Estimated by a model fitted to DFT

Hf0.5Zr0.5O2 in hafnia's polar orthorhombic form, with Hf and Zr in alternate (001) planes, hydrogen interstitial beside titanium replacing a zirconium atom; estimated HSE06; fixed-charge binding energy (q = -3) 0 eV
β-Ga2O3, Te on the O sublattice and a single Ge atom replacing Ga side by side; ML-estimated HSE06; binding energy (Fermi level at the conduction band's bottom) 0.01 eV
Ge, pair made of lithium in an interstitial position and vanadium in an interstitial position; ML-estimated hybrid DFT (HSE06); binding energy of the complex (positive means attraction) for neutral defects 0.51 eV
sinoite (Si2N2O), C on O's site next to Ti on Si's site; ML-HSE06; binding energy (positive if they attract) (C_O(-1) + Ti_Si(0) → C_O–Ti_Si(-1)) 0.14 eV
zircon, ZrSiO4, one Y atom in place of a host Zr atom as a nearest neighbour of substitutional Ba on the Si site; surrogate HSE06; charge-conserving binding energy for Ba_Si(-1) + Y_Zr(-1) → Ba_Si–Y_Zr(-2) -0.03 eV
3C-GaP, empty P lattice site directly beside an interstitial Ni atom; ML-predicted HSE06; fixed-charge binding energy for v_P(-1) + Ni_i(0) → v_P–Ni_i(-1) 1.28 eV
InGaZnO4 (P2/m), Be replacing a Zn atom paired with Se on the O site, an ordered alloy; surrogate HSE06; charge-conserving binding energy for Be_Zn(0) + Se_O(+2) → Be_Zn–Se_O(+2) 0.77 eV
alpha-Al2O3, 1NN complex of Ti substituting for Al with W substituting for Al; estimated HSE06; binding energy of the complex formed via Ti_Al(+1) + W_Al(+1) → Ti_Al–W_Al(+2) -0.22 eV
4H-SiC, single Ag atom replacing Si paired with the As_Si substitutional defect at nearest-neighbour distance; estimated HSE06; neutral-state association energy 2.74 eV
zinc-blende ZnTe, Ca substituting for Zn next to an extra, interstitial F atom; estimated HSE06; E_B (neutral) 0.34 eV
diamond, interstitial Be atom and a single O atom replacing C side by side; ML-predicted HSE06; binding energy of the neutral pair 3.77 eV
α-quartz SiO2 (P3221), F on O's site next to Sc on Si's site; surrogate HSE06; binding energy of the pair in charge state +1 1.55 eV
2H-MoS2 (P63/mmc), complex of substitutional La on the Mo sublattice and a Mo vacancy; ML-estimated HSE06; binding energy at E_F = the conduction band's bottom 0.76 eV
zinc-blende InP, Ba_In substitutional defect paired with interstitial F at nearest-neighbour distance; ML-estimated HSE06; pair binding energy (Ba_In(0) + F_i(+1) → Ba_In–F_i(+1)) 0.67 eV
wurtzite GaN, nearest-neighbour configuration of Re at a site normally held by Ga and Sc on the Ga sublattice; estimated HSE06; binding energy (positive if they attract) (Re_Ga(+1) + Sc_Ga(0) → Re_Ga–Sc_Ga(+1)) 0.19 eV
monoclinic HfO2, iron atom at an interstitial site beside substitutional indium on the hafnium sublattice; ML-predicted HSE06; binding energy of the neutral pair 3.56 eV